| formula | space group | method | remark | result |
|---|---|---|---|---|
| TiMo6S8 | P1, No. 1 | ML-HSE06 hybrid DFT | - | electronic permittivity 15 |
| Ga0.875In0.125Sb–In0.4375Ga0.5625As0.0625P0.4375Sb0.5 heterointerface on a (001) In0.5Al0.5As0.75Sb0.25 substrate | - | ML-HSE06 with spin–orbit coupling | this method failed a lab check | hole barrier from the first layer into the second 0.5 eV |
| AuZn(111) [Pm-3m]/Cs(111) [Im-3m] interface | - | ML-r2SCAN+rVV10 | this method failed a lab check | work of separation 1.2 J/m² |
| MgV2O6 | C222 | ML-HSE06 hybrid DFT | - | electronic permittivity 3.3 |